compound  symmetry  functional  stabilisation energy of the hole polaron [meV]
Ba2CaGa2P4  #12  ML-r2SCAN+rVV10 and r2SCAN  33
Nb2O5  C2/c  ML-r²SCAN  343
BaBe2Zn2W2O9  #2  ML-r²SCAN  202
Ba2Mg3CaTe6  #12  ML-r2SCAN+rVV10 and r2SCAN  38
CaSi6P8  #44  ML-r²SCAN  23.0
KNa2PoSbRuBr12  #143  ML-r2SCAN+rVV10 and r2SCAN  106
BIBO (BiB3O6)  #12  ML-r²SCAN  273
Cu3GeP7  #11  ML-r²SCAN  1.21